These notes report only estimates from a machine-learned model of what the named methods would give, not calculations or measurements. Some random noise has been added.

The segregation energy (best interface site versus semiconductor bulk, negative values favour pile-up) that surrogate r2SCAN assigns to an interstitial Na atom at the RhBi (relaxed from COD 9008914)/Si(001) interface (remark: an idealized interface) is about -3.10 eV.
For a system consisting of the Hf_i defect at the plane of contact between YSb and Ge(001) (remark: an idealized interface), the surrogate r2SCAN bulk-to-interface segregation energy is about -2.05 eV.
Property: segregation energy (dopant energy at the best interface site minus that inside the semiconductor); system: the W_i defect at the interface of SiGe(110) with an overlayer of LaSi2 (remark: an idealized interface); surrogate r2SCAN value: -1.6 eV.
Result for interstitial Sc at the interface of NiSi2 (fluorite type) on SiGe(110) (remark: an idealized interface), surrogate r2SCAN level, segregation energy per dopant atom: about -2.3 eV.
For reference, the surrogate r2SCAN segregation energy (negative when the best interface site is more stable than a site inside the semiconductor) for an interface between V2B3 and Si(001) containing an interstitial S atom (remark: an idealized interface) is -2.5 eV.
Within the surrogate r2SCAN approximation, the interfacial segregation energy (energy at the preferred interface site, taking the semiconductor interior as zero) for the Zn_Si substitutional defect at the interface of SiGe3(001) with an overlayer of amorphous SiO2 (remark: an idealized interface; a learned potential made the glass) takes the value -0.19 eV.
The short answer is that the surrogate r2SCAN best-site segregation energy for one Ga atom in place of a host Si atom at the Si(111) face beneath a layer of Mg (remark: an idealized interface) is -0.59 eV.
Using surrogate r2SCAN, we find that the dopant segregation energy (positive if the dopant prefers the semiconductor interior to every interface site) for Al substituting for Si located at the Si(001)/VH2 boundary (remark: an idealized interface) is about -1.7 eV.
Checked the surrogate r2SCAN segregation energy per atom (most stable interface position minus a position inside the semiconductor) for the Ru_i defect at the junction of amorphous Y2Zr2O7 and Si3Ge(001) (remark: an idealized interface; a learned potential made the glass) and got -0.1 eV.
Evaluating the best-site segregation energy (interface minus semiconductor interior) for the amorphous TiO2/Si(001) heterointerface hosting one Zr atom in an interstitial position (remark: an idealized interface; a learned potential made the glass) with surrogate r2SCAN gives about -2.9 eV.
In the surrogate r2SCAN description of an interface between amorphous Sc0.9Hf0.1O1.55 and Si(001) containing interstitial Cr (remark: an idealized interface; a learned potential made the glass), the segregation energy (best interface site versus semiconductor bulk, negative values favour pile-up) is 0.6 eV.
At the surrogate r2SCAN level, the interfacial dopant segregation energy for the BaGe6/Si(110) interface with the Zn_i defect (remark: an idealized interface) is about -2.31 eV.
For the segregation energy (dopant energy at the best interface site minus that inside the semiconductor) for interstitial Zn at the interface between Ni2In3 and Si(001) (remark: an idealized interface), the surrogate r2SCAN value is -2.07 eV.
Within surrogate r2SCAN, the bulk-to-interface transfer energy (dopant energy at the best interface site minus that in the semiconductor) for substitutional Sn on the Si site located at the SiGe(110)/V5Si3 boundary (remark: an idealized interface) comes to -0.59 eV.
